Machine-learning estimates, not calculations

| compound | case | theory | result |
|---|---|---|---|
| monoclinic HfO2 | nearest-neighbor pair of a vacancy on the O site and a Na atom occupying a Hf site | ML-predicted HSE06 | complex binding energy, Na_Hf(0) + v_O(+2) → Na_Hf–v_O(+2) 1.06 eV |
| 4H-SiC | first-neighbour pair formed by one Be atom in place of a host Si atom and Zn substituting for C | estimated HSE06 | binding energy (positive if they attract) (Be_Si(-2) + Zn_C(-1) → Be_Si–Zn_C(-3)) -0.19 eV |